Estimates, from a fitted model

Each compound, then its ML-estimated fundamental band gap [eV]
Fe0.98Sb0.02Se2: 0.95
BaW1.2Ru0.8O6: 1.42
SiAg8Se6: 1.09
Mn0.24Zn0.76SiN2: 3.96
Sb3Ru2: 0.21
Ba2In1.2Sb0.8O5: 3.12
Ge2Sb2S4Se: 1.51
ZnTeO4: 3.30